Estimates for ideal, clean interfaces

ML-r2SCAN+rVV10 gives a film of tetragonal NiF₂ (100) on tetragonal K₂PdCl₄ (100) a work of separation W_sep of 0.2 J/m2. ML-r2SCAN+rVV10 predicts that a film of α-Ti₃AlC₂ (0001) on orthorhombic MoP₂ (010) has a work of separation W_sep of 3.54 J/m2.